{"formula": "CuLaTi", "sg": "I4mm", "xc": "ML-DFT-r2SCAN", "reflectance at the dip minimum [%]": 55.3}